ML-DFT (r2SCAN) predicts that a-Al–Lu–Si–O (19.7 at.% Al, 16.5 at.% Lu, 3.1 at.% Si and 60.6 at.% O) (remark: a learned potential made the glass) has a static dielectric constant of 10.7.

ML-DFT (r2SCAN) gives Sr2InBi12BP8O42 (C2/c, #15) an estimated E_gap of 3.57 eV.

ML-hybrid DFT (HSE06) gives RbNaGeF6 (P312, #149) an ε∞ of 1.86.

ML-DFT (r2SCAN) gives Re on CdZnTe2(110) an interfacial energy γ of 1.72 J/m2.